Machine-learning estimates, not calculations

ML-estimated HSE predicts that Te on O's site next to a vacancy of O in monoclinic HfO2 in P21/c (remark: shallow levels aren't counted) has a charge-state transition level (-1/-2) referenced to the VBM of 5.26 eV.